# Values estimated by a neural network for possibly hypothetical materials

Q: What does ML-r²SCAN give for Ga4ZnCdO8 in #81?
A: The mh (∥ ab) is 5 mₑ.

Task: estimate the ML-r²SCAN result for Lu6TeO12 in #148.
Answer: mh (∥ ab) 4 mₑ